SiWOx glass (Si:W = 96:4) by ML-r2SCAN+rVV10 (remark: a learned potential made the glass) → Young's modulus E 66 GPa
amorphous Si60Ba32Y8 oxide by ML-r2SCAN+rVV10 (remark: a learned potential made the glass) → Young's modulus E 58 GPa
Fe–Nb–B glass (72 at.% Fe, 9 at.% Nb and 19 at.% B) by ML-DFT-r2SCAN (remark: a learned potential made the glass; the modulus is about 15% above a fully relaxed glass's) → Young's modulus E 168 GPa
Fe–Co–B glass (69 at.% Fe, 22 at.% Co and 9 at.% B) by ML-DFT-r2SCAN (remark: a learned potential made the glass; the modulus is about 15% above a fully relaxed glass's) → Young's modulus E 157 GPa
Pb–Te–Se glass (41 at.% Pb, 23 at.% Te and 36 at.% Se) by ML-r2SCAN+rVV10 (remark: a learned potential made the glass) → Young's modulus E 22.9 GPa
amorphous Ti67Si33 by ML-DFT-r2SCAN (remark: a learned potential made the glass; the modulus is about 15% above a fully relaxed glass's) → Young's modulus E 150 GPa
Si-Sr-Al-O-N glass (cation ratio Si:Sr:Al = 61:25:14, N/(N+O) = 0.06) by ML-r2SCAN+rVV10 (remark: a learned potential made the glass) → Young's modulus E 73 GPa
Hf0.43Si0.3Al0.27Ox glass by ML-r2SCAN+rVV10 (remark: a learned potential made the glass) → Young's modulus E 116 GPa
amorphous Ta76Mo12Y12 oxide by ML-r2SCAN+rVV10 (remark: a learned potential made the glass) → Young's modulus E 85 GPa
amorphous Hf81Ta15Pb4 oxide by ML-r2SCAN+rVV10 (remark: a learned potential made the glass) → Young's modulus E 137 GPa
amorphous Hf35Si30Cr18Ti17 oxynitride with 52% N by ML-r2SCAN+rVV10 (remark: a learned potential made the glass) → Young's modulus E 152 GPa
amorphous Co51B25W24 by ML-DFT-r2SCAN (remark: a learned potential made the glass; the modulus is about 15% above a fully relaxed glass's) → Young's modulus E 223 GPa